This document contains no calculations or measurements, only machine-learned estimates of what each named method would give. Some random noise has been added.

For the RhSn₂/Si(001) interface with substitutional germanium on the Si site (remark: an idealized interface), the estimated r2SCAN interfacial dopant segregation energy is 0.0 eV.
The segregation energy per dopant atom that estimated r2SCAN assigns to a single iron interstitial placed at the PtGe₂-on-Si(110) interface (remark: an idealized interface) is about -1.8 eV.
The estimated r2SCAN value of the segregation energy (best interface site versus semiconductor bulk, negative values favour pile-up) for substitutional sulfur on the Si site placed at the Zr₅Ge₃-on-Si(111) interface (remark: an idealized interface) is -2.1 eV.
Property: best-site segregation energy (interface minus semiconductor interior); system: antimony at a site normally held by Si at the interface between Ta₅Si₃ and Si(111) (remark: an idealized interface); estimated r2SCAN value: -0.27 eV.
The estimated r2SCAN prediction for the best-site segregation energy of an extra chlorine atom between lattice sites at the interface of Cd (hcp) on Si(111) (remark: an idealized interface) is -5.21 eV.
[estimated r2SCAN] The segregation energy (energy change on moving the dopant from inside the semiconductor to its most stable interface site) for a substitutional nitrogen atom at the interface of VRh₃ on Ge(001) (remark: an idealized interface) is -1.9 eV.
The estimated r2SCAN prediction for the interface segregation energy (referenced to the dopant inside the semiconductor, negative if the best interface site attracts it) of interstitial manganese in the interfacial region of Rh/SiGe(001) (remark: an idealized interface) is about -1.81 eV.
If estimated r2SCAN is used for an extra cobalt atom between lattice sites at the Si(001) face beneath a layer of Pt₃Ga (relaxed from COD 1523390) (remark: an idealized interface), the resulting energy of segregation (dopant at the optimal interface site minus dopant in the semiconductor) is -1.75 eV.
Evaluating the segregation energy (minimum dopant energy over interface sites minus its energy within the semiconductor) for the a-Hf₀.₅Zr₀.₅O₁.₄₅N₀.₃₆/Si(001) heterointerface hosting a substitutional phosphorus atom (remark: an idealized interface; a learned potential made the glass) with estimated r2SCAN gives -0.7 eV.
According to estimated r2SCAN, the segregation energy for boron on a host lattice site at the buried interface of Gd₃Si₅-covered Si(110) (remark: an idealized interface) equals -0.9 eV.
We report the estimated r2SCAN segregation energy for an extra vanadium atom between lattice sites placed at the a-Al₀.₆Si₀.₄O₁.₇-on-Si(001) interface (remark: an idealized interface; a learned potential made the glass) as about 0.5 eV.
For the segregation energy (negative when the best interface site is more stable than a site inside the semiconductor) for titanium at an interstitial site at an interface site in the Zr₅Ge₃/Si(110) stack (remark: an idealized interface), the estimated r2SCAN value is -2.3 eV.
The estimated r2SCAN result for the interfacial segregation energy (energy at the preferred interface site, taking the semiconductor interior as zero) of substitutional boron at the junction of HfGe₂ (C49) and Si(110) (remark: an idealized interface) is about -0.8 eV.
